Output of a DFT surrogate for known or invented materials.

Formula	Space group	Case	Functional	Result
Sr₂TiO₄ (strontium orthotitanate)	I4₁/acd	neutral oxygen monovacancy (V_O), μ_O at the O-rich limit	ML-DFT-r2SCAN	change in net magnetic moment 0.00 μ_B
Sn₃Ag₂Sc	I4/mmm	-	ML-DFT-r2SCAN	Poisson's ratio ν 0.354
Au₅Bi₅GaZnBa₃	P2₁/m	-	ML-r2SCAN+rVV10	A^U 0.52
CdH2SF2	Cmc21	-	ML-r2SCAN + SOC	VB spin splitting 0.24 meV
Ru₃TiC	Pm3̄m	-	ML-DFT-r2SCAN	reflectivity at 450 nm 62.1 %
Al₂CaSiS₆	P1	T = 300 K	ML-DFT-r2SCAN	isochoric volumetric heat capacity 1.56 MJ/(m³ K)
Cmcm Y₃Ge₄(001) on Pm3̄m CsBr(100)	-	-	ML-r2SCAN+rVV10	shortest nearest-neighbor distance across the interface 2.93 Å
Sc₂BaTeSe₃	Cmcm	-	ML-r2SCAN shifted to the HSE06 gap	α at 589 nm (direct transitions only) 3.2 per μm